Calculated results with some random noise added

| Crystal | Space group | Case | Functional | Binding energy (positive if they attract) (C_O(+1) + F_O(+1) → C_O–F_O(+2)) [eV] |
|---|---|---|---|---|
| polar orthorhombic hafnium dioxide | Pca21, orthorhombic | fluorine-for-oxygen substitution neighboring a carbon-for-oxygen substitution | approximate HSE06 | -0.36 |